Estimates, from a fitted model

# ML-estimated band gap [eV]; ML-estimated volume per atom [Å³]; ML-estimated bulk modulus [gigapascals]
Mn4Ti2LuKSe14 is 0.62 24 34.9
AgFeW2O8 is 2.20 12.2 127
B3Pb10Cl3S13 is 2.17 25 29.2
LuBa3Se4Cl is 2.92 31 40.6
NdEr3S6 is 2.31 23 79
Zn3Ho4CaO10 is 4.45 13.0 143
Zn0.47Cd0.53S is 2.86 22 67
CoC2NCl3 is 3.46 22 12.8
CsCl0.6F0.4 is 7.89 33 19.5
AgSb0.2As0.8S2 is 1.93 22 28.3
CoSc2Se4 is 1.12 22 69
ScF2.9H0.1 is 8.96 15.5 65
CuGa4B2O10 is 3.23 9.9 154
YGeO3 [Pnma] is 4.92 13.6 134
orthorhombic PbSr2S4 [Pbam] is 1.62 26 45.1